Approximate values from a learned model for possibly hypothetical materials:

the AuInNd (001) surface (#62) was studied in ML-r2SCAN meta-GGA, where its specific surface energy equals 1.2 J m-2.

Within ML-r2SCAN with HSE06 band edges, ZnS(110) contacted by Nb₃Au₂ (remark: this method failed a lab check) is found to have an n-type Schottky barrier of 1.4 eV.

Within ML-r2SCAN meta-GGA, the Nb₂Ta₉ (101) surface (#12) is found to have an E_vac − EF of 4.7 eV.

Mg6Ga6IrO14 (R3m) was studied in ML-r2SCAN meta-GGA, where its shear modulus equals 84 GPa.